ML-DFT (r2SCAN) gives Sr2Au5Zn12 [No. 83] an estimated Eg of 0.0 eV.

ML-DFT (r2SCAN) gives a RhTa gate on amorphous HfO2 (remark: a learned potential made the glass; this method failed a lab check) an effective work function (EWF) of 3.9 eV.

ML-DFT (r2SCAN) gives Ge4Te13Pt3Au [P42/m] an estimated Eg of 0.0 eV.

ML-DFT (r2SCAN) predicts that Ta2Ni3B6 [No. 65] has an E_f of -0.5 eV atom⁻¹.

ML-r2SCAN with HSE06 band edges gives ScIr2 on Si(111), with segregated Ir (remark: this method failed a lab check) an electron barrier height of 0.6 eV.

ML-r2SCAN+rVV10 with HSE06 band edges predicts that Fm-3m SrTe(100) on I222 Ag2BaSnSe4(010) has a valence band discontinuity ΔEv (positive if higher in SrTe) of -0.4 eV.

ML-r2SCAN+rVV10 predicts that the (0001) surface plane of Cu3ScTe3 [No. 148] (from the bulk band edges) has an ionization energy of 4.6 eV.

an ML model of an optimally tuned hybrid with spin-orbit coupling gives CuZn2AlSe4 [No. 82] an estimated Eg of 2.5 eV.